None of the values below was calculated or measured; each is a machine-learned estimate of what the named method would yield. Some random noise has been added.

When zinc-blende ZnS containing the C-on-S substitution and a single Ag atom replacing Zn as nearest neighbours is treated with ML-HSE06, the neutral binding energy (referenced to the two isolated neutral defects, positive if pairing is favoured) is 1.17 eV.
The predicted interfacial work of separation for Ir(111) on MoB2(01-12) (rhombohedral MoB2 structure) with Mn at a coverage of 0.64 ML trapped beneath the film (remark: not checked against measurements), using ML-r2SCAN, is about 4.9 J/m2.
With ML-r2SCAN, the segregation energy (best interface site versus semiconductor bulk, negative values favour pile-up) for the Ca5Si3/Ge(111) heterointerface hosting substitutional Sb (remark: an idealized interface) is about -1.6 eV.
In this work, the separation energy per unit area (after relaxation, impurity kept on the side that minimizes the energy) for a film of Cu(111) on HfSiO4(101) (zircon structure) with Mn at an areal density of 6.9 nm^-2 at the interface (remark: this method failed a lab check: a work of adhesion's change between two substrates) at the ML-r2SCAN+rVV10 level is 2.0 J/m2.
The interfacial work of separation obtained with ML-r2SCAN for NiAl(110) on olivine-type BeAl2O4(100) with H at an areal density of 6.2 nm^-2 where the two meet (remark: not checked against measurements) is 0.74 J/m².
Density functional theory with ML-r2SCAN puts the segregation energy per atom (most stable interface position minus a position inside the semiconductor) for interstitial H at the plane of contact between amorphous Zr0.8Sc0.2O1.9 and Ge(001) (remark: an idealized interface; a learned potential made the glass) at about -0.92 eV.
According to ML-r2SCAN, the relaxed interfacial work of separation for a layer of Pd(111) on a substrate of wurtzite-type BeO(10-10) with 8.5 atoms/nm² of B sandwiched between them (remark: not checked against measurements) equals 0.0 J/m2.
Question: For a single Ca atom replacing Zr next to the Ag_i defect in monoclinic ZrO2 (remark: all defects neutral), what is the defect-defect binding energy in ML-HSE06? Answer: 4.9 eV.
If ML-HSE06 is used for Re at a site normally held by Ge in the first coordination shell of the Ru-on-Si substitution in SiGe, ordered as zinc blende (the real alloy is random), the resulting neutral complex binding energy is 0.97 eV.
The ML-HSE06 result for the binding energy of the W interstitial and W substituting for Sr on neighbouring sites in SrTiO3 (I4/mcm) (remark: all defects neutral) is about 4.4 eV.
Based on ML-r2SCAN+rVV10, the relaxed work of separation (cost per unit area of detaching the film, with the impurity on the more favourable face) for the K(110)/B-ended CuAl2-type Ta2B(001) boundary decorated with 7.5e14 atoms/cm² of C (remark: this method has passed no lab check, and failed one on pairs that react) is estimated at 1.6 J/m².
Q: What is the ML-HSE06 binding energy (separated minus paired, all defects neutral) for SiGe, ordered as zinc blende (the real alloy is random) containing an extra Sc atom between lattice sites and a single Ca atom replacing Ge as nearest neighbours? A: 3.1 eV.
For the first-neighbour pair formed by a single Ca atom replacing W and Ca at a site normally held by W in monolayer WS2, the pair binding energy (energy of the isolated neutral defects minus that of the neutral pair) at the ML-HSE06 level of theory is 0.5 eV.
